# Estimates from a network trained on simulations for materials that may not exist (not calculations)

Cu2SbF8 (space group C2/m)
functional: ML-r2SCAN meta-GGA
predicted energy band gap: 0.00 eV

Ti2Ga4Si5 (space group P-1)
functional: ML-r2SCAN meta-GGA
bulk modulus B0: 106 GPa

Sc3Sb2S2 (space group I213), neutral Sc vacancy, Sc-rich
functional: ML-r2SCAN meta-GGA
defect formation energy: 3.09 eV

CdZn11Ti24O60 (space group Imm2)
functional: ML-r2SCAN meta-GGA
G: 61 GPa

CoSi on 3C-SiC(001)
functional: ML-r2SCAN meta-GGA
specific interface energy γi: 2.17 J/m2

W(110) on top of YVO₄(100)
functional: ML-r²SCAN+rVV10 with HSE06 band edges
Schottky barrier to the conduction band: 0.39 eV

Ca2Zn2Ga (space group Immm), neutral Ca vacancy, Ca-rich
functional: ML-r2SCAN meta-GGA
defect formation energy: 1.93 eV

amorphous SiMgOxNy (Si:Mg = 73:27, O:N = 74:26)
functional: ML-HSE06 hybrid DFT
remark: a learned potential made the glass
predicted Eg including tail states: 4.49 eV

corundum-type Mg₄Nb₂O₉(0001)/cubic SrTiO₃(100)
functional: ML-r²SCAN+rVV10
remark: this method failed a lab check
work of separation W_sep: 1.70 J/m2

SrCuSbOF2 (space group P21/m), Ca on Sr's site, in the growth that favours it most
functional: ML-r²SCAN with HSE06 band edges
remark: further charges may be stable
defect formation energy at mid-gap: 0.38 eV

sodium calcium yttrium telluride (NaCa₂YTe₄) (space group P2/m), (111̄) surface plane
functional: ML-r2SCAN meta-GGA
ionisation energy: 4.97 eV

osmium platinum boride (Os₆PtB₇) (space group P6̄m2), (101̄0) surface plane
functional: ML-r2SCAN meta-GGA
surface formation energy: 2.84 J/m2